{"formula": "β-Ga₂O₃(100)/AuZn interface", "xc": "ML-r²SCAN with HSE06 band edges", "remark": "this method failed a lab check", "electron barrier [eV]": 0.45}
{"formula": "AlAs(110)/InBi interface", "xc": "ML-r²SCAN with HSE06 band edges", "remark": "this method failed a lab check", "electron barrier [eV]": 1.09}
{"formula": "Mo2B on β-Ga2O3(100)", "xc": "ML-r²SCAN with HSE06 band edges", "remark": "this method failed a lab check", "electron barrier [eV]": 0.34}
{"formula": "LaIr5 on SiGe(110)", "xc": "ML-r²SCAN with HSE06 band edges", "remark": "this method failed a lab check", "electron barrier [eV]": 0.75}